Approximate values from a learned model for materials that may not exist:

Task: estimate the ML-HSE06 result for CoBiS (space group P213, No. 198).
Answer: ε_inf 22.6

Task: estimate the ML-r²SCAN result for the boron–iridium anti-site defect pair in LaIr4B4 (space group P42/n, No. 86) (charge: 0).
Answer: energy required to interchange two atoms on nearby lattice sites 3.50 eV

Q: What does ML-r2SCAN on a learned potential's paths give for Cs vacancy diffusion in CsKGeS2 (space group C2/m, No. 12) (ion charge: 2, path: the easiest)?
A: The barrier height for migration is 0.36 eV.

Task: estimate the ML-r2SCAN+rVV10 with HSE06 band edges result for tetragonal CuAl2 (110) on an α-AlAsO4 (0001) substrate (remark: this method failed a lab check).
Answer: electron injection barrier 0.72 eV